Surrogate-model predictions

compound & space group & case & functional & remark & result \\
\hline
monoclinic HfO2 & P21/c & Fe substituting for Hf paired with C on the O sublattice at nearest-neighbour distance & surrogate HSE06 & - & binding energy for E_F pinned at mid-gap 2.84 eV \\
InP & F-43m & Ag_In–V_In pair in the -5 charge state, zinc-blende & surrogate HSE06 & - & activation energy for migration 1.69 eV \\
wurtzite GaN & - & Y_Ga substitutional defect next to one As atom in place of a host N atom & ML-predicted HSE06 & - & binding energy with the Fermi level at mid-gap -0.37 eV \\
α-Al2O3 & - & nearest-neighbor pair of tin on the aluminum site and carbon on the aluminum site & surrogate HSE06 & shallow levels aren't counted & ε(+1/0) − E_V 4.43 eV \\
α-quartz SiO2 & P3221 & Na substituting for Si beside Ga substituting for Si & ML-HSE06 & - & complex binding energy for total charge +1 2.02 eV \\
Hf0.5Zr0.5O2 in hafnia's polar orthorhombic form, with Hf and Zr in alternate (001) planes & - & 1NN complex of a vacancy left by a missing Hf atom with Sc at a site normally held by Hf & estimated HSE06 & shallow levels aren't counted & -1/-2 level, VBM-referenced 1.83 eV \\
hafnon, HfSiO4 & - & substitutional Ga on the Si sublattice next to Zr at a Hf site & ML-HSE06 & shallow levels aren't counted & +1/0 level below the conduction band minimum 6.96 eV \\
monoclinic ZrO2 & P21/c & single Li interstitial immediately neighbouring the F-on-O substitution & estimated HSE06 & - & association energy for F_O(0) + Li_i(0) → F_O–Li_i(0) 0.37 eV \\
C-type Y2O3 & - & nearest-neighbor pair of a Sn atom occupying an Y site and S substituting for O & ML-predicted HSE06 & - & pair binding energy (S_O(0) + Sn_Y(-1) → S_O–Sn_Y(-1)) 0.8 eV \\
Cu2O & Pn-3m & N migration by the interstitial mechanism, cuprite, charge +3 & ML-r2SCAN & - & migration energy 0.79 eV \\
alpha-quartz GeO2 & P3121 & Li on Ge's site next to Si on Ge's site & surrogate HSE06 & - & binding energy associated with Li_Ge(0) + Si_Ge(0) → Li_Ge–Si_Ge(0) 0.61 eV \\
cubic diamond (C) & - & B on the C site paired with a Mn_i interstitial & estimated HSE06 & - & binding energy in the neutral charge state 5.64 eV \\
2H-MoS2 & P63/mmc & Al on Mo's site next to B on Mo's site & surrogate HSE06 & - & binding energy with pair and constituents neutral 0.71 eV \\
4H-SiC & - & complex of P at a C site and a vacant C site & surrogate HSE06 & shallow levels aren't counted & transition level above valence band (0/-1) 2.23 eV \\
In2O3 & Ia-3 & +1 state of diffusing H interstitials, bixbyite & estimated r2SCAN & - & rate-limiting migration barrier 0.93 eV \\
AlAs & F-43m & mobile interstitial Br carrying total charge +1, zinc-blende & ML-estimated r2SCAN & - & migration barrier 1.36 eV \\